compound; method; electron barrier height [eV]
tantalum(110) on a zinc oxide (11−20) substrate; ML-r²SCAN+rVV10 with HSE06 band edges; -0.26